Calculated results with some random noise added

Task: estimate the approximate HSE06 result for a defect pair of the O vacancy and a S-on-O substitution in monoclinic hafnium oxide [P2<sub>1</sub>/c, no. 14] (remark: S_O–v_O(+6) is lower with its parts further apart; S_O–v_O(+6) has rearranged away from the named sites; S_O–v_O(+6) may not be converged; the host may rearrange around S_O–v_O(+6); a level of S_O–v_O may be missing).
Answer: (6+/4+) charge transition level above the VBM 0.18 eV

Q: What does approximate HSE06 give for a defect pair of a Ga interstitial and a Cd-on-Ga substitution in hexagonal gallium nitride?
A: The binding energy E<sub>b</sub> (Cd<sub>Ga</sub><sup>1-</sup> + Ga<sub>i</sub><sup>1+</sup> -> (Cd<sub>Ga</sub>-Ga<sub>i</sub>)<sup>0</sup>, positive if bound) is 0.91 eV.

Q: What does approximate HSE06 give for a defect pair of a Nb-on-Ti substitution and a F-on-O substitution in rutile titanium dioxide (remark: sensitive to the host's soft mode)?
A: The binding energy E<sub>b</sub> (F<sub>O</sub><sup>0</sup> + Nb<sub>Ti</sub><sup>0</sup> -> (F<sub>O</sub>-Nb<sub>Ti</sub>)<sup>0</sup>, positive if bound) is 0.21 eV.

Task: estimate the approximate HSE06 result for a defect pair of a S-on-As substitution and a Be-on-Ga substitution in zinc-blende gallium arsenide [F-43m, no. 216].
Answer: binding energy E<sub>b</sub> (Fermi energy at the valence band edge, positive if bound) 0.46 eV

Q: What does approximate HSE06 give for a defect pair of the O vacancy and the Al vacancy in θ-alumina [C2/m, no. 12] (remark: v_Al(-3) may not be converged)?
A: The binding energy E<sub>b</sub> (V<sub>Al</sub><sup>3-</sup> + V<sub>O</sub><sup>1+</sup> -> (V<sub>Al</sub>-V<sub>O</sub>)<sup>2-</sup>, positive if bound) is 2.6 eV.

Q: What does approximate HSE06 give for Ge on Zr's site next to Mg on Zr's site in monoclinic ZrO2 [P21/c]?
A: The binding energy E<sub>b</sub> (Ge<sub>Zr</sub><sup>2-</sup> + Mg<sub>Zr</sub><sup>2-</sup> -> (Ge<sub>Zr</sub>-Mg<sub>Zr</sub>)<sup>4-</sup>, positive if bound) is -0.73 eV.

Task: estimate the approximate HSE06 result for a defect pair of an O interstitial and a W-on-In substitution in IGZO [P2/m, no. 10] (ordered alloy phase) (remark: W_In(+3) may not be converged).
Answer: binding energy E<sub>b</sub> (W<sub>In</sub><sup>3+</sup> + O<sub>i</sub><sup>0</sup> -> (W<sub>In</sub>-O<sub>i</sub>)<sup>3+</sup>, positive if bound) 0.2 eV

Task: estimate the approximate HSE06 result for C on N's site next to a vacancy of O in Si2N2O [Cmc21].
Answer: binding energy E<sub>b</sub> (C<sub>N</sub><sup>0</sup> + V<sub>O</sub><sup>1+</sup> -> (C<sub>N</sub>-V<sub>O</sub>)<sup>1+</sup>, positive if bound) 1.2 eV

Task: estimate the approximate HSE06 result for a defect pair of a Sn-on-Si substitution and a B-on-Si substitution in α-quartz silica (remark: the host may rearrange around B_Si–Sn_Si(-3); B_Si–Sn_Si(-3) may not be converged).
Answer: (1-/3-) charge transition level below the CBM 0.92 eV

Q: What does approximate HSE06 give for interstitial Al diffusion in zinc-blende gallium antimonide (q = +1)?
A: The migration barrier in all three dimensions is 1.81 eV.

Q: What does approximate HSE06 give for a defect pair of a Mg-on-Al substitution and a Mg-on-Al substitution in wurtzite aluminum nitride?
A: The (1-/2-) charge transition level above the VBM is 0.71 eV.

Q: What does approximate r2SCAN give for Cr migration by the vacancy mechanism in NiSi [Pnma] (orthorhombic, on Ni's site, paired with a vacancy of Ni)?
A: The migration energy barrier along the [0 1 0] direction is 2.18 eV.

Task: estimate the approximate HSE06 result for a defect pair of a N-on-O substitution and a F-on-O substitution in cubic yttrium oxide.
Answer: binding energy E<sub>b</sub> (Fermi energy at the conduction band edge, positive if bound) -0.15 eV

Q: What does approximate HSE06 give for interstitial F diffusion in diamond-cubic germanium (q = -1)?
A: The migration barrier in all three dimensions is 0.99 eV.

Task: estimate the approximate HSE06 result for interstitial Ru diffusion in bixbyite scandium oxide (q = +2) (remark: At the highest saddle the closed shell isn't the lowest electronic state; If the spin changes on the way, to 2 unpaired electrons, the barrier in r2SCAN could be as low as 3.01 eV; If the spin changes on the way, to 2 unpaired electrons, the barrier in HSE06 could be as low as 3.08 eV).
Answer: migration barrier in all three dimensions 3.73 eV

Q: What does approximate HSE06 give for a defect pair of the B vacancy and a C-on-B substitution in h-boron nitride (remark: v_B can rearrange into a lower defect)?
A: The binding energy E<sub>b</sub> (C<sub>B</sub><sup>1+</sup> + V<sub>B</sub><sup>1-</sup> -> (C<sub>B</sub>-V<sub>B</sub>)<sup>0</sup>, positive if bound) is 1.68 eV.

Task: estimate the approximate HSE06 result for a defect pair of a Nb-on-W substitution and a N-on-Se substitution in 2H-tungsten diselenide [P6<sub>3</sub>/mmc, no. 194].
Answer: (1-/2-) charge transition level above the VBM 0.79 eV

Q: What does approximate HSE06 give for a defect pair of a Sb-on-Ge substitution and an Al-on-Ge substitution in rutile germanium dioxide [P4<sub>2</sub>/mnm, no. 136]?
A: The binding energy E<sub>b</sub> (neutral defects, positive if bound) is 4.12 eV.

Task: estimate the approximate r2SCAN result for interstitial Si diffusion in rutile tin dioxide (q = +4) (remark: In r2SCAN a form with the displaced host atom further from the guest, or the host further rearranged, lies up to 0.2 eV below the lowest compact form).
Answer: migration energy barrier along the [0 0 1] direction 0.01 eV

Task: estimate the approximate r2SCAN result for interstitial N diffusion in garnet YAG (q = -1).
Answer: migration energy barrier along the [1 1 -1] direction 0.48 eV

Q: What does approximate HSE06 give for interstitial vanadium diffusion in zinc-blende indium phosphide (q = +3, unpaired electrons: 2) (remark: The program warned of excitonic_instability at the lowest form or on the highest hop, so an electronic state may not be the lowest)?
A: The migration barrier in all three dimensions is 1.03 eV.

Task: estimate the approximate HSE06 result for a defect pair of a Zn-on-In substitution and a Hf-on-In substitution in bixbyite indium oxide [Ia-3, no. 206].
Answer: binding energy E<sub>b</sub> (neutral defects, positive if bound) 2.52 eV

Q: What does approximate HSE06 give for Cl on C's site next to Ti on Si's site in 4H-SiC [P63mc]?
A: The binding energy E<sub>b</sub> (Cl<sub>C</sub><sup>1+</sup> + Ti<sub>Si</sub><sup>0</sup> -> (Cl<sub>C</sub>-Ti<sub>Si</sub>)<sup>1+</sup>, positive if bound) is 1.3 eV.

Q: What does approximate r2SCAN give for interstitial As diffusion in ordered ferroelectric Hf<sub>0.5</sub>Zr<sub>0.5</sub>O<sub>2</sub> (q = -1)?
A: The migration energy barrier along the [0 0 1] direction is 0.66 eV.